Crystal, Method, Remark, Metal gate effective work function [eV]
crystalline V3ZrN4 on amorphous HfO2 with 7 O/nm² between them, ML-r²SCAN, a learned potential made the glass; this method failed a lab check, 5.0